Machine-learning estimates for real and hypothetical materials

- Na4 O16 Pt3 Rb12 Ti1(001) (C2/m, No. 12): ML-r²SCAN E_ads of OH (r2SCAN) -0.03 eV
- Be1 O6 V2(101̄1) (P3̄1m, No. 162): an ML model of the study of adsorption in HSE06 (starting from r2SCAN's structures) adsorption energy E_ads of H₂O calculated with the HSE06 hybrid functional -0.64 eV
- Ag2 Ru1 Sc3(112) (Cmmm, No. 65): ML-r²SCAN meta-GGA (r2SCAN) adsorption energy for *O -2.82 eV
- Ba1 Ga1 In2 Ru1(102) (P4/mmm, No. 123): an ML model of the study of adsorption in HSE06 (starting from r2SCAN's structures) adsorption energy E_ads of OH calculated with the HSE06 hybrid functional -1.02 eV